Properties predicted by machine learning:

Calculations on MnGeO$_4$ (P$\bar{4}$2$_1$m, #113) with ML-r2SCAN+rVV10 yield a formation energy from the elements of -1.94 eV atom⁻¹.

With ML-r2SCAN+rVV10 with HSE06 band edges, we obtain for a SrCl$_2$(111) [Fm$\bar{3}$m]/Nd$_2$O$_3$(01$\bar{1}$1) [P$\bar{3}$m1] junction (remark: 4f levels left out) a valence-band offset (SrCl$_2$ minus Nd$_2$O$_3$) of -1.18 eV.

With ML-r²SCAN, we obtain for the point defect Vac$_{La}^{×}$ in YLa$_3$O$_6$ (P2$_1$/m, #11) (lanthanum chemical potential at its upper limit) a formation enthalpy of 12.04 eV.

Calculations on AlNbMoO$_7$ (P2$_1$, #4) with ML-r2SCAN+rVV10 yield an elastic shear modulus of 57 GPa.

Calculations on Cs3NaSe2 (Ibam) with ML-r²SCAN yield a formation energy from the elements of -1.28 eV atom⁻¹.

With ML-r²SCAN, we obtain for a (001)-oriented Sn$_2$Cr$_2$O$_7$ surface (C2/m, #12) (from the bulk band edges) an E$_{vac}$ − E$_{VBM}$ of 6.31 eV.

Calculations on the W(110)/PdS$_2$ monolayer contact with ML-r2SCAN+rVV10 yield an unrelaxed work of adhesion of 4.94 J m⁻².

With ML-r2SCAN+rVV10, we obtain for amorphous 42.9Ta$_2$O$_5$-32.9SiO$_2$-24.3ZrO$_2$ (mol%) (remark: a learned potential made the glass) a Young's modulus of 87 GPa.

Calculations on a (010)-oriented K$_2$Ag$_2$Te$_5$ surface (Cmcm, #63) with ML-r²SCAN yield an E$_{vac}$ − E$_{VBM}$ of 3.86 eV.

Calculations on Mo in Co at 600 K with ML-r²SCAN yield a GB segregation free energy of -0.28 eV.

Calculations on a (31$\bar{5}$)-oriented Mg$_8$RhGa$_2$ surface (C2/m, #12) with ML-r²SCAN yield an electron work function of 3.71 eV.

Calculations on C$_{12}$H$_{12}$F$_3$NO$_3$S (P1, #1) with ML-r2SCAN+rVV10 yield a m$_h$* of 12.8 m0.

Calculations on Th$_4$VW$_3$O$_{16}$ (C2/m, #12) with ML-HSE06 yield an ε$_{inf}$ of 5.34.

Calculations on Zn$_2$InZr (P1, #1) with ML-r²SCAN yield an estimated band gap E$_g$ of 0.00 eV.

With ML-r²SCAN, we obtain for RaZn$_2$Si$_2$O$_7$ (R3m, #160) an ε$_{inf}$ of 2.88.

Calculations on RbEuCu2Te4 (Imm2) with ML-r2SCAN+rVV10 yield a formation energy from the elements of -0.77 eV atom⁻¹.

Calculations on a film of ScGe(010) [Cmcm] on CaS(100) [Fm$\bar{3}$m], fit 2 with ML-r2SCAN+rVV10 with HSE06 band edges (remark: this method failed a lab check) yield a Schottky barrier to the conduction band of 0.44 eV.

With ML-HSE06, we obtain for Ba$_3$Al$_2$O$_5$Cl$_2$ (C2, #5) an ε$_{inf}$ of 3.02.

Calculations on Si$_{0.09375}$Ge$_{0.90625}$/In$_{0.125}$Al$_{0.875}$P, strained to GaAs (001) with ML-HSE06+SOC (remark: this method failed a lab check) yield a conduction-band offset (In$_{0.125}$Al$_{0.875}$P minus Si$_{0.09375}$Ge$_{0.90625}$) of -0.30 eV.

With ML-r2SCAN with hybrid band edges, we obtain for a-Sc$_{0.9}$Al$_{0.1}$O$_{1.5}$/GaAs (remark: a learned potential made the glass; this method failed a lab check) a conduction band discontinuity (Sc$_{0.9}$Al$_{0.1}$O$_{1.5}$ minus GaAs) of 2.05 eV.

With ML-r2SCAN+rVV10, we obtain for a-Sr$_{0.61}$La$_{0.39}$O$_{0.661}$N$_{0.356}$ (remark: a learned potential made the glass) a Young's modulus of 51.3 GPa.

With ML-r2SCAN+rVV10 with HSE06 band edges, we obtain for P42/mnm TaO2(110) on Pnma SrSnO3(010) (remark: this method failed a lab check) a Schottky barrier to the conduction band of -0.10 eV.

With ML-r²SCAN, we obtain for La$_{12}$Co$_7$Al (R$\bar{3}$, #148) a ħω_p of 1.71 eV.

With ML-r2SCAN+rVV10, we obtain for the point defect Vac$_{O}^{×}$ in Ge$_2$OS (Pmc2$_1$, #26) (oxygen chemical potential at its upper limit) a formation enthalpy of 3.61 eV.

Calculations on AgRu(SO$_4$)$_2$ (C2/m, #12) with ML-r²SCAN yield an elastic shear modulus of 24.4 GPa.

With ML-r2SCAN with HSE06 band edges, we obtain for the point defect Ga$_{Be}$ in BeO (beryllium monoxide) (P6$_3$mc, #186) (remark: further charges may be stable) a (-/0) charge transition level above the VBM of 7.34 eV.

Calculations on Ba$_{16}$Zr$_7$RuO$_{32}$ (P4/mmm, #123) with ML-r²SCAN yield a formation energy from the elements of -3.25 eV atom⁻¹.

Calculations on EuNiB$_3$O$_7$ (Cmme, #67) with ML-r2SCAN+U yield a formation energy from the elements of -2.64 eV atom⁻¹.

With ML-r2SCAN+rVV10 with HSE06 band edges, we obtain for Fm-3m VH2(110) on R-3m Sb2Te3(0001) (remark: this method failed a lab check) a Schottky barrier to the conduction band of -0.25 eV.

Calculations on the point defect Vac$_{Si}^{×}$ in SrCaSi (Pnma, #62) (silicon chemical potential at its upper limit) with ML-r²SCAN yield a formation enthalpy of 2.71 eV.

Calculations on SrRu2Sn2B (P4/mmm) with ML-r²SCAN yield an elastic shear modulus of 71 GPa.

With ML-r²SCAN, we obtain for the Pt–Sn exchange defect in CaPtSn (P2$_1$3, #198) (charge: 0) a total energy change on exchanging the positions of two nearby atoms of 2.26 eV.